Formula & Symmetry & System & Functional & Remark & (+/0) CTL above the VBM [eV] \\
\hline
CsGaTeSe & C2/c, monoclinic & Sr replacing Cs & ML-r2SCAN with HSE06 band edges & further charges may be stable & 2.11 \\